Formula  Symmetry  Functional  Maximum piezoelectric strain constant in shear [pC/N]
Ru3SeS5  Pmn21  ML-DFT-r2SCAN  1.0
MgZnS2  P3m1  ML-r²SCAN+rVV10 and r²SCAN  11
Ag₃Al₁₁As₈O₆  P-4m2  ML-r²SCAN+rVV10 and r²SCAN  6
Ge₂Bi₃B₃Se₈S₂  R3m  ML-r²SCAN+rVV10 and r²SCAN  16
GaBaF₅  P2₁2₁2₁  ML-r²SCAN+U and HSE06  5
Y3GaSe6  Cmc21  ML-DFT-r2SCAN  4
FeNbSb half-Heusler  -  ML-DFT-r2SCAN  30
Ag₂Y₂Te₃S  Cm  ML-r²SCAN+rVV10 and r²SCAN  14
Hg₂ZnSe₃  Imm2  ML-r²SCAN+rVV10 and r²SCAN  13
C7SO8  Pca21  ML-r²SCAN+rVV10 and r²SCAN  11
GeZrSi₂O₈  I-4m2  ML-DFT-r2SCAN  1.8
Ga₃Zn₂Cu₃S₈  P-4  ML-r²SCAN+rVV10 and r²SCAN  1.3
HfV2MoO6  Cc  ML-r²SCAN+U and HSE06  11
Cr3MoO12  Cc  ML-DFT-r2SCAN  27
GaNa₃F₆  Pna2₁  ML-DFT-r2SCAN  4
Er3GaS6  Cmc21  ML-DFT-r2SCAN  3
BaH2TeO2F4  Pmn21  ML-DFT-r2SCAN  19
AuY₂LaO₂F₈  P4mm  ML-DFT-r2SCAN  7
WTiSe₂S₂  P-6m2  ML-r²SCAN+U+rVV10 and HSE06  2.4
AgAl₃MnAs₄Se₂  C2  ML-r²SCAN+rVV10 and r²SCAN  4
Zn₂MgO₃  Cmc2₁  ML-DFT-r2SCAN  21
AlCuCaF₇  Cc  ML-r²SCAN+U and HSE06  5
Cd₃AsSe₄Br  P6₃mc  ML-r²SCAN+rVV10 and r²SCAN  7
Ca₃B₇O₁₃I  F-43c  ML-r²SCAN+U and HSE06  10